| Compound | Method | Areal energy density of the interface [J m⁻²] |
|---|---|---|
| NbNi3 on InAlAs2(001) | ML-r²SCAN | 0.92 |